Output of a DFT surrogate for known or invented materials (not simulated directly):

an ML model of the study of a defect (r²SCAN, against HSE06's band edges) run on germanium in Fd-3m, Al on a lattice site (remark: further charges may be stable) finished: defect formation enthalpy at mid-gap EF under the growth conditions most favourable to the defect = 0.15 eV